{"formula": "P4/nmm ZrSiSe(001) on top of F-43m CdS(100)", "xc": "ML-r2SCAN+rVV10 with HSE06 band edges", "remark": "this method failed a lab check", "electron barrier [eV]": 1.10}